{"formula": "Zn7As4P2", "sg": "P21/m", "xc": "ML-r2SCAN meta-GGA", "directionally averaged lattice thermal conductivity κl at 300 K for a monoisotopic composition (Peierls–Boltzmann equation, r2SCAN) [W/m-K]": 1.5}
{"formula": "Pb2YbSbO6", "sg": "C2/m", "case": "at 300 K", "xc": "ML-r2SCAN meta-GGA", "phonon thermal conductivity of the isotopically pure crystal [W/m-K]": 1.7}